# Surrogate-model predictions for real and hypothetical materials

ML-RPBE run on Pt3Si5Ge (space group P3m1), (0001) surface finished: RPBE Ead(CO) = -0.2 eV
ML-RPBE run on (001) CNNiRu surface (space group P4/nmm) finished: DFT-RPBE adsorption energy E_ads of H = -0.2 eV
ML-r2SCAN meta-GGA run on (110) Hf5Pd4 surface (space group I4/mmm) finished: adsorption energy of HCOO calculated with the r²SCAN functional = -3.8 eV
an ML model of the study of adsorption in HSE06+D4 (starting from r2SCAN's structures) run on Al3TlSi24As4Pb8 (space group C2), (111) surface finished: HSE06-D4 adsorption energy of CO = -1.0 eV
ML-RPBE run on Fe15InSi4 (space group P4/mmm), (115) surface finished: DFT-RPBE adsorption energy E_ads of S = -2.0 eV
ML-r2SCAN meta-GGA run on (013) Ru5Te6 surface (space group Immm) finished: r²SCAN adsorption energy of S = -0.5 eV
ML-RPBE run on (027) CuNaTe3U surface (space group Cmcm) finished: DFT-RPBE adsorption energy E_ads of H = 0.5 eV
ML-r2SCAN meta-GGA run on SmMo6Se8 (space group R-3), (11-20) surface finished: r²SCAN adsorption energy of S = -0.4 eV
ML-r2SCAN meta-GGA run on (01-15) N2ScTi2 surface (space group R-3m) finished: r²SCAN adsorption energy of H = -1.4 eV
an ML model of the study of adsorption in HSE06 (starting from r2SCAN+rVV10's structures) run on Hf8N2O (space group C2/m), (001) surface finished: E_ads of CO (HSE06) = -3.4 eV
an ML model of the study of adsorption in HSE06+D4 (starting from r2SCAN+rVV10's structures) run on (0001) InS6Y3 surface (space group P31m) finished: S adsorption energy (HSE06+D4) = 1.1 eV
ML-RPBE run on (110) Ca4Ir6LiW surface (space group P42/mnm) finished: DFT-RPBE adsorption energy E_ads of H = -0.9 eV
ML-RPBE run on La5MgZn8Ru (space group P-6), (10-10) surface finished: RPBE Ead(OOH) = 1.7 eV
an ML model of the study of adsorption in HSE06 (starting from r2SCAN's structures) run on CaSc2O4 (space group Fd-3m), (100) surface finished: E_ads of CO (HSE06) = -0.3 eV
an ML model of the study of adsorption in HSE06+D4 (starting from r2SCAN's structures) run on (100) InMnS3Y surface (space group Cmcm) finished: H adsorption energy (HSE06+D4) = 0.9 eV
ML-RPBE run on (10-10) AsNi2S2 surface (space group P63/mmc) finished: RPBE Ead(HCOO) = -0.5 eV